{"formula": "monoclinic Fe2NbTe4", "sg": "#12", "xc": "ML-r2SCAN", "ΔH_f [eV atom⁻¹]": -0.21}